Estimates for ideal, clean interfaces

Task: estimate the estimated r2SCAN+rVV10 result for W(110) [Im-3m] deposited on rhombohedral Bi(0001).
Answer: W_sep 1.5 J/m^2

Q: What does estimated r2SCAN+rVV10 give for cubic ScPt(110) deposited on cubic CoSi2(110)?
A: The W_sep is 2.99 J/m^2.

Q: What does estimated r2SCAN+rVV10 give for Cr(110) on C(0001) (graphite structure) (remark: this method failed its lab check)?
A: The W_sep is 1.14 J/m^2.

Q: What does estimated r2SCAN+rVV10 give for Pm-3m MgAu(100) on Cmce Ga(111)?
A: The W_sep is 1.81 J/m^2.

Task: estimate the estimated r2SCAN+rVV10 result for cubic BaF2(111) deposited on rhombohedral RbLaSe2(0001).
Answer: W_sep 0.19 J/m^2

Q: What does estimated r2SCAN+rVV10 give for rhombohedral RhF3(01-12) deposited on orthorhombic PdF4(100)?
A: The W_sep is 1.53 J/m^2.

Task: estimate the estimated r2SCAN+rVV10 result for monoclinic Cu6Sn5(100) deposited on cubic Ti3AlN(110).
Answer: W_sep 3.43 J/m^2

Q: What does estimated r2SCAN+rVV10 give for trigonal SiTe2(0001) deposited on orthorhombic SrGa2Te4(110) (remark: this method failed a lab check: work of separation)?
A: The W_sep is 0.39 J/m^2.

Task: estimate the estimated r2SCAN+rVV10 result for trigonal BiPO4(10-10) deposited on cubic GaAs(110).
Answer: W_sep 0.36 J/m^2

Task: estimate the estimated r2SCAN+rVV10 result for orthorhombic LaScO3(001) deposited on rhombohedral Ba3Nb2O8(01-12).
Answer: W_sep 1.36 J/m^2

Task: estimate the estimated r2SCAN+rVV10 result for cubic LaNi2(111) deposited on cubic AuZn(111).
Answer: W_sep 2.51 J/m^2

Task: estimate the estimated r2SCAN+rVV10 result for P2/c InNbO4(11-1) on P63mc ZnS(10-10) [4H polytype].
Answer: W_sep 0.8 J/m^2

Task: estimate the estimated r2SCAN+rVV10 result for Cmmm Nb5B6(010) on P63/mmc V2AlC(0001).
Answer: W_sep 4.7 J/m^2

Task: estimate the estimated r2SCAN+rVV10 result for tetragonal W5Si3(101) deposited on orthorhombic CdP2(010) (remark: this method failed a lab check: work of separation).
Answer: W_sep 1.8 J/m^2

Task: estimate the estimated r2SCAN+rVV10 result for tetragonal MnIr(110) deposited on hexagonal CdS(10-10) (remark: this method failed a lab check: work of separation).
Answer: W_sep 1.7 J/m^2

Q: What does estimated r2SCAN+rVV10 give for cubic PdAs2(100) deposited on tetragonal LaSF(001) (remark: this method failed a lab check: work of separation)?
A: The W_sep is 0.82 J/m^2.

Task: estimate the estimated r2SCAN+rVV10 result for monoclinic NbAs2(20-1) deposited on monoclinic MgMoO4(110) (remark: this method failed a lab check: work of separation).
Answer: W_sep 0.41 J/m^2

Task: estimate the estimated r2SCAN+rVV10 result for hexagonal Ti2AlC(0001) deposited on cubic LaZn(110).
Answer: W_sep 2.84 J/m^2

Q: What does estimated r2SCAN+rVV10 give for cubic V3Si(100) deposited on cubic TaC(100)?
A: The W_sep is 3.93 J/m^2.

Task: estimate the estimated r2SCAN+rVV10 result for cubic Al(111) deposited on hexagonal NdGa2(0001).
Answer: W_sep 2.32 J/m^2

Task: estimate the estimated r2SCAN+rVV10 result for P-3m1 TiSe2(0001) on R-3 CaSnF6(01-12) (remark: this method failed a lab check: work of separation).
Answer: W_sep 0.12 J/m^2

Q: What does estimated r2SCAN+rVV10 give for cubic LaMg3(111) deposited on cubic Al(100)?
A: The W_sep is 2.03 J/m^2.

Q: What does estimated r2SCAN+rVV10 give for cubic ScAl3(110) deposited on orthorhombic Nd2S3(101) (remark: this method failed a lab check: work of separation)?
A: The W_sep is 1.21 J/m^2.

Task: estimate the estimated r2SCAN+rVV10 result for cubic HfIr3(100) deposited on orthorhombic TlAgTe(100) (remark: this method failed a lab check: work of separation).
Answer: W_sep 2.18 J/m^2

Task: estimate the estimated r2SCAN+rVV10 result for hexagonal MoN(10-10) deposited on tetragonal MgSiAs2(001) (remark: this method failed a lab check: work of separation).
Answer: W_sep 2.18 J/m^2

Q: What does estimated r2SCAN+rVV10 give for orthorhombic HfSi(001) deposited on cubic RbCl(100) (remark: this method failed a lab check: work of separation)?
A: The W_sep is 0.46 J/m^2.

Q: What does estimated r2SCAN+rVV10 give for cubic ScAl3(110) deposited on orthorhombic FeB(001)?
A: The W_sep is 3.04 J/m^2.

Task: estimate the estimated r2SCAN+rVV10 result for P63/mmc Ru2B3(10-11) on I4/mmm HfH2(101).
Answer: W_sep 3.66 J/m^2

Task: estimate the estimated r2SCAN+rVV10 result for cubic HoAs(100) deposited on tetragonal ZrO2(001) (remark: this method failed a lab check: work of separation).
Answer: W_sep 0.95 J/m^2

Q: What does estimated r2SCAN+rVV10 give for cubic V(110) deposited on orthorhombic Sr2GeSe4(100) (remark: this method failed a lab check: work of separation)?
A: The W_sep is 2.29 J/m^2.

Task: estimate the estimated r2SCAN+rVV10 result for Ca(111) on V-ended V3Si(001) (A15 structure) (remark: this method has passed no lab check, and failed one on pairs that react).
Answer: W_sep 2.12 J/m^2

Q: What does estimated r2SCAN+rVV10 give for tetragonal CuAu(110) deposited on orthorhombic W2C(101)?
A: The W_sep is 3.66 J/m^2.